Formula & Space group & Case & Method & Remark & E$_{CBM}$ - E(0/-) [eV] \\
\hline
Cu$_{2}$MgSnS$_{4}$ (copper magnesium tin sulfide) & I$\bar{4}$2m & copper on the magnesium site & ML-r2SCAN+rVV10 with HSE06 band edges & further charges may be stable & 1.02 \\